Surrogate-model predictions

We ran ML-HSE on Sn on Hf's site next to Y on Hf's site in HfO2 (space group Pca21) and found that its binding energy (positive if they attract) (Sn_Hf(0) + Y_Hf(+1) → Sn_Hf–Y_Hf(+1)) is 0.2 eV.